# Machine-learning estimates (not calculations)

According to ML-r2SCAN, tetragonal calcium gold germanide (Ca$_2$Au$_2$Ge) (P4/mbm, #127) has a cohesive energy with SOC of 3.71 eV per atom. According to ML-r2SCAN, monoclinic Cu$_3$Y$_4$CaSb$_5$Te$_5$ (C2, #5) has a cohesive energy with SOC of 3.95 eV per atom.